Surrogate-model predictions

When CoB(001) (Pnma) on CaCl$_2$(010) (Pnnm) is calculated with ML-predicted r²SCAN+rVV10 (remark: this method failed a lab check: work of separation), the work of separation is 0.64 J/m².